Within ML-HSE06 + SOC, a CdS/InₓAl₁₋ₓP (x = 0.8125) heterostructure on a (001) GaSb substrate (remark: this method failed a lab check) is found to have a ΔE_v (CdS relative to In₀.₈₁₂₅Al₀.₁₈₇₅P) of -0.85 eV.
The (0001) surface plane of Sc₈Pt₃P (space group R3̄m, rhombohedral) was studied in ML-r2SCAN+rVV10, where its E_vac − E_F equals 3.34 eV.
Within an ML model of a dielectric-dependent hybrid + SOC, an AgTaO₃/SrZrO₃ heterostructure on a (001) SrTiO₃ substrate (remark: this method failed a lab check) is found to have a ΔE_v (AgTaO₃ relative to SrZrO₃) of 1.05 eV.
Within ML-r2SCAN+rVV10, the (001) surface plane of RbAuSnTe₃ (space group P1̄, triclinic) is found to have an ionization potential (IP) of 4.53 eV.
Zn₂ScSbO₆ (space group R3, rhombohedral) was studied in ML-r2SCAN+rVV10, where its CBM effective mass equals 0.36 m₀.
In6Sb3AsPd2Se4 (space group Amm2) was studied in ML-r2SCAN+rVV10, where its modulus of rigidity equals 21.6 GPa.
The (011̄8) surface plane of SnWO₃ (space group R3m, rhombohedral) was studied in ML-r²SCAN, where its E_vac − E_F equals 4.12 eV.
Neutral Va(Pt) in ZrPt₂ (space group Fd3̄m, cubic) (Pt-rich) was studied in ML-r²SCAN, where its formation energy E_f equals 2.25 eV.
a VB₂(101̄1) contact to Pr₂O₂Te(101) was studied in ML-r2SCAN+rVV10 with HSE06 band edges (remark: this method failed a lab check; 4f levels left out), where its n-SBH equals 1.94 eV.
ML MoSSe (S side down)/ZrSiSe was studied in ML-r2SCAN+rVV10, where its unrelaxed W_sep equals 0.30 J/m^2.
Within ML-r²SCAN, Sc₄ZnRh (space group I422, tetragonal) is found to have a bulk modulus B of 79 GPa.
the GaP(110)–Nb₃Au interface was studied in ML-r2SCAN with HSE06 band edges (remark: this method failed a lab check), where its n-SBH equals 1.14 eV.
Te₃SeO₈(001) with a RbNdSe₂(101̄4) overlayer was studied in ML-r2SCAN+rVV10 with HSE06 band edges (remark: 4f levels left out), where its ΔE_v (RbNdSe₂ relative to Te₃SeO₈) equals 2.02 eV.
The (101̄4) surface plane of Y₂Fe₃Os (space group R3̄m, rhombohedral) was studied in ML-r²SCAN, where its E_vac − E_F equals 3.26 eV.
the MgF₂(110) (rutile type)–Ag(001) interface was studied in ML-r2SCAN+rVV10 (remark: this method failed a lab check), where its work of separation W_sep equals 0.52 J/m^2.
Within ML-HSE06 + SOC, an Al₀.₆₈₇₅Ga₀.₃₁₂₅As₀.₃₁₂₅Sb₀.₆₈₇₅/In₀.₃₇₅Al₀.₆₂₅As₀.₅Sb₀.₅ heterostructure on a (001) InSb substrate (remark: this method failed a lab check) is found to have a ΔE_v (Al₀.₆₈₇₅Ga₀.₃₁₂₅As₀.₃₁₂₅Sb₀.₆₈₇₅ relative to In₀.₃₇₅Al₀.₆₂₅As₀.₅Sb₀.₅) of 0.12 eV.
The (001) surface plane of ZnBe₂Si₃N₆ (space group Pm, monoclinic) was studied in ML-r²SCAN, where its surface energy γ equals 2.11 J/m^2.
LiNiVO₄ (space group Pnma, orthorhombic) was studied in ML-r2SCAN+U, where its effective mass of holes equals 3.9 m₀.
ZnO(101̄0) grown on La₂Si₂O₇(001) was studied in ML-r2SCAN+rVV10 (remark: this method failed a lab check), where its work of separation W_sep equals 1.31 J/m^2.
Within ML-r2SCAN+rVV10 with HSE06 band edges, BaZrS₃(010) [Pnma] with a monoclinic Al₂O₃(100) overlayer is found to have a ΔE_v (Al₂O₃ relative to BaZrS₃) of -1.89 eV.
Within ML-r²SCAN, amorphous Si₀.₃₈Sc₀.₂₇Ta₀.₂₇Al₀.₀₈O₁.₀₄N₀.₆₁ (remark: a learned potential made the glass) is found to have a formation energy E_f of -2.37 eV/atom.
MgNi₃As₂Br₂ (space group R3m, rhombohedral) was studied in ML-r2SCAN+rVV10, where its formation enthalpy equals -0.60 eV/atom.
GaFe₇O₁₂ (space group C222₁, orthorhombic) was studied in ML-r2SCAN+U, where its predicted electronic band gap equals 2.07 eV.
ZrCrZn (space group Pnma, orthorhombic) was studied in ML-r2SCAN+rVV10, where its bulk modulus B equals 103 GPa.
The (101̄1) surface plane of YNi₃Al₉ (space group R32, rhombohedral) was studied in an ML model of the study of adsorption in HSE06+D4 (starting from r2SCAN's structures), where its E_ads of NH₃ (HSE06+D4) equals -1.22 eV.
Within an ML model of the study of adsorption in HSE06+D4 (starting from r2SCAN+rVV10's structures), the (011̄2) surface plane of DyAgO₂ (space group R3̄m, rhombohedral) is found to have an E_ads of CO (HSE06+D4) of -0.42 eV.
Sr₂Cu(HSeO₃)₂(SeO₃)₂ (space group P1̄, triclinic) (at 300 K) was studied in ML-r²SCAN, where its isotopically pure lattice thermal conductivity equals 1.84 W/mK.
Within ML-r²SCAN, Li₄SeO₅ (space group C2/c, monoclinic) is found to have a predicted electronic band gap of 3.33 eV.
Zn(SH)₂·H₂S (space group P1, triclinic) was studied in ML-r²SCAN, where its low-frequency dielectric constant equals 5.33.
a GaAs₁₋ₓPₓ (x = 0.3125)/AlP heterostructure on a (001) Al₀.₉₃₇₅Ga₀.₀₆₂₅As₀.₃₁₂₅P₀.₆₈₇₅ substrate was studied in ML-HSE06 + SOC (remark: this method failed a lab check), where its ΔE_v (GaAs₀.₆₈₇₅P₀.₃₁₂₅ relative to AlP) equals 1.00 eV.
Within ML-r2SCAN+rVV10 with HSE06 band edges, ML PdSe₂/NiSi₂(110) (remark: this method failed a lab check) is found to have an n-SBH of 0.96 eV.
Within ML-r²SCAN, Mg₂B₂N (space group R3̄m, rhombohedral) is found to have a predicted electronic band gap of 0.00 eV.